# Output of a DFT surrogate for known or invented materials

| compound | symmetry | theory | θ_Debye [K] |
|---|---|---|---|
| Ca3ZrNi5P4Au15 | #187 | ML-r²SCAN | 205 |
| CaAlCoNiIr | #115 | ML-r²SCAN | 326 |